Properties predicted by machine learning for materials that may not exist.

We ran ML-r²SCAN+rVV10 on Cs4KRb3Ag4P4 [P2_1/m] and found that its Tr(κ$_{L}$)/3 of the isotopically pure material at 300 K (BTE, r2SCAN functional) is 0.5 W/m-K. When orthorhombic HfZr$_{4}$As$_{6}$ [Cmcm] is calculated with ML-PBEsol, the shear modulus μ is 62 GPa. When an YCuS$_{2}$ (100) (Pnma)/ScAlO$_{3}$ (100) (Pnma) junction is calculated with ML-r²SCAN+rVV10 (remark: this method failed a lab check), the work per unit area to separate the interface into two free surfaces is 1.1 J/m². When a Be/amorphous SiO$_{2}$ gate stack is calculated with ML-r2SCAN (remark: a learned potential made the glass), the ideal work of separation with unrelaxed surfaces is 1.8 J/m². We ran ML-r²SCAN+rVV10 on a Tm$_{2}$O$_{2}$S (0001) (P$\bar{3}$m1)/Si (110) (Fd$\bar{3}$m) junction, fit 4 (remark: this method failed a lab check) and found that its work per unit area to separate the interface into two free surfaces is 1.1 J/m². When Tl (0001) on top of Hf-terminated SrHfO$_{3}$ (101) is calculated with ML-r²SCAN+rVV10 with HSE06 band edges, the Schottky barrier height for electrons is 2.4 eV. We ran ML-r2SCAN on tetragonal Mg$_{2}$Ti$_{3}$NiO$_{9}$ [P4mm] and found that its electronic part of the relative permittivity (ε$_{el}$) is 4.9. We ran an ML model of a dielectric-dependent hybrid+SOC on β-In0.5Ga1.5O3/β-Al1.25Ga0.75O3 on β-Al0.75In0.5Ga0.75O3(010) (remark: this method failed a lab check) and found that its electron barrier from β-In$_{0.5}$Ga$_{1.5}$O$_{3}$ into β-Al$_{1.25}$Ga$_{0.75}$O$_{3}$ is 1.6 eV. We ran ML-r²SCAN+rVV10 on Hf/Na site exchange in monoclinic Na$_{2}$HfS$_{3}$ [C2/c] (charge: 0) and found that its site-exchange energy for two neighboring atoms is 1.5 eV. We ran ML-r2SCAN on triclinic Hg$_{2}$Bi$_{2}$H$_{2}$Se$_{2}$S$_{8}$O [P$\bar{1}$] and found that its predicted band gap is 2.0 eV. We ran ML-r2SCAN on Hf7TiCrSb4 [I-42m] and found that its predicted band gap is 0.0 eV. We ran ML-HSE06 on triclinic AlV$_{4}$O$_{12}$ [P1] and found that its predicted band gap is 2.0 eV. When an Yb$_{3}$Ge$_{5}$ contact to β-Ga$_{2}$O$_{3}$ (100) is calculated with ML-r2SCAN, the interface energy per unit area is -2.6 J/m². We ran ML-r2SCAN on the (001) surface of LuSc3RuRh3 [Pnma] and found that its surface formation energy is 1.7 J/m². We ran ML-r²SCAN+rVV10 on orthorhombic Cs$_{4}$Si$_{2}$GeS$_{4}$O$_{20}$ [P2$_{1}$2$_{1}$2$_{1}$] and found that its predicted band gap is 5.1 eV. When a (001)-oriented surface of monoclinic Y$_{2}$Zr$_{3}$Ir$_{2}$ [C2/m] is calculated with ML-r2SCAN, the surface formation energy is 1.4 J/m². When Al diffusion via vacancies in orthorhombic RaSrAl$_{4}$O$_{8}$ [Imm2] (ion charge: 1, path: the easiest) is calculated with ML-HSE06 on a learned potential's paths, the barrier height for migration is 2.1 eV. We ran ML-HSE06 on a (110)-oriented surface of cubic Sr$_{3}$PbO$_{4}$ [I$\bar{4}$3m] (from the bulk band edges) and found that its E$_{vac}$ − E$_{VBM}$ is 3.8 eV. When hexagonal CaPt$_{3}$Ag$_{2}$ [P6/mmm] is calculated with ML-r2SCAN, the plasma frequency is 4.6 eV. We ran ML-r²SCAN with HSE06's shift on amorphous Ga50Se50 (remark: a learned potential made the glass; this method failed a lab check) and found that its predicted E$_{Tauc}$ is 1.8 eV. We ran ML-r2SCAN on Ba2Au6ZnGe [C2/m] and found that its predicted band gap is 0.0 eV. When CaSr5Ti4V2N12 [P4mm] is calculated with ML-r2SCAN, the shear modulus μ is 56 GPa. We ran ML-r2SCAN on a TiPt$_{3}$ contact to ZnO (000$\bar{1}$) and found that its interface energy per unit area is 0.2 J/m². When orthorhombic Sr$_{2}$NbN$_{3}$ [Cmc2$_{1}$] is calculated with ML-r2SCAN, the static relative permittivity is 11.